ML-r²SCAN+rVV10 with HSE06 band edges predicts that rhombohedral Al₂O₃(0001) contacted by tetragonal CuAl₂(211) (remark: this method failed a lab check) has an electron barrier height of 3.83 eV. ML-r²SCAN+rVV10 with HSE06 band edges gives P63/mcm Mn5Ge3(0001) on F-43m AlAs(110) (remark: this method failed a lab check) an electron barrier height of 0.86 eV. ML-r²SCAN+rVV10 with HSE06 band edges predicts that cubic GaAs(110) contacted by hexagonal Hf₂S(10-10) (remark: this method failed a lab check) has an electron barrier height of 0.57 eV. ML-r²SCAN+rVV10 with HSE06 band edges gives tetragonal Ba₂CaWO₆(110) contacted by cubic Pt(100) (remark: this method failed a lab check) an electron barrier height of 1.53 eV. ML-r²SCAN+rVV10 with HSE06 band edges predicts that I4/mmm Mn2Au(001) on Fm-3m CaS(100) (remark: this method failed a lab check) has an electron barrier height of 0.80 eV. ML-r²SCAN+rVV10 with HSE06 band edges predicts that tetragonal BaCu₂O₂(001) contacted by cubic NbRh₃(100) (remark: this method failed a lab check) has an electron barrier height of 0.39 eV. ML-r²SCAN+rVV10 with HSE06 band edges gives trigonal AlAsO₄(01-12) contacted by cubic ScB₁₂(110) (remark: this method failed a lab check) an electron barrier height of 1.34 eV. ML-r²SCAN+rVV10 with HSE06 band edges gives cubic BP(100) contacted by orthorhombic HfSi(110) (remark: this method failed a lab check) an electron barrier height of 1.09 eV. ML-r²SCAN+rVV10 with HSE06 band edges predicts that Cmcm ScSi(010) on R-3m CuGaO2(01-12) (remark: this method failed a lab check) has an electron barrier height of 0.53 eV. ML-r²SCAN+rVV10 with HSE06 band edges predicts that rhombohedral KLaTe₂(01-12) contacted by cubic Ta(110), coincidence cell 2 (remark: this method failed a lab check) has an electron barrier height of 0.49 eV. ML-r²SCAN+rVV10 with HSE06 band edges predicts that Pm-3m Ti3AlN(100) on Fm-3m PbSe(111) (remark: this method failed a lab check) has an electron barrier height of -0.48 eV. ML-r²SCAN+rVV10 with HSE06 band edges predicts that tetragonal BaTiO₃(110) contacted by orthorhombic CuTe(001) (remark: this method failed a lab check) has an electron barrier height of 1.18 eV. ML-r²SCAN+rVV10 with HSE06 band edges gives tetragonal Cu₂CdSiTe₄(110) contacted by cubic Pt(111) (remark: this method failed a lab check) an electron barrier height of 0.70 eV. ML-r²SCAN+rVV10 with HSE06 band edges gives orthorhombic Sr₂GeSe₄(100) contacted by cubic Mo(100) (remark: this method failed a lab check) an electron barrier height of 0.61 eV. ML-r²SCAN+rVV10 with HSE06 band edges gives cubic ZnGa₂O₄(100) contacted by hexagonal Pd₂Si(10-10) (remark: this method failed a lab check) an electron barrier height of 0.76 eV. ML-r²SCAN+rVV10 with HSE06 band edges predicts that hexagonal GaN(11-20) contacted by cubic AuZn(110) (remark: this method failed a lab check) has an electron barrier height of 1.26 eV.